Machine-learning estimates, not calculations

We ran ML-estimated r2SCAN+rVV10 on P-6m2 LiPd(10-10) on P63/mmc MoSe2(0001) (remark: this method failed a lab check: work of separation) and found that its work of separation is 1.3 J/m².

We ran ML-estimated r2SCAN+rVV10 on P-62m NaO(10-10) on P63mc CuI(11-20) and found that its work of separation is 0.7 J/m².

When a BaNb7O9(001)/Ru(10-10) junction is calculated with ML-estimated r2SCAN+rVV10, the work of separation is 2.5 J/m².

We ran ML-estimated r2SCAN+rVV10 on a CoPt(001)/Cu2O(110) junction (remark: this method failed a lab check: work of separation) and found that its work of separation is 2.4 J/m².

When a hexagonal NbN(10-11)/VB(010) junction is calculated with ML-estimated r2SCAN+rVV10, the work of separation is 4.3 J/m².

When a Ge3N4(10-10)/Ag2O(110) junction is calculated with ML-estimated r2SCAN+rVV10, the work of separation is 2 J/m².

When a CoSn(0001)/Ru(10-10) junction is calculated with ML-estimated r2SCAN+rVV10, the work of separation is 4.6 J/m².

When a Fe(111)/NaBr(100) junction is calculated with ML-estimated r2SCAN+rVV10 (remark: this method failed a lab check: work of separation), the work of separation is 0.5 J/m².